{"compound": "junction between In0.4375Ga0.5625As0.25P0.75 and InAs1−xPx (x = 0.25), coherently strained to (001)-oriented InP", "method": "ML-HSE06+SOC", "remark": "this method failed a lab check", "hole barrier from the first layer into the second [eV]": -0.2}
{"compound": "a-SiO2/a-HfO2 interface with V–Sm oxide interlayer (cation ratio 75:25)", "method": "ML-r2SCAN", "remark": "a learned potential made the glass; this method failed a lab check; the HfO2 is largely crystalline", "threshold shift [V]": -0.26}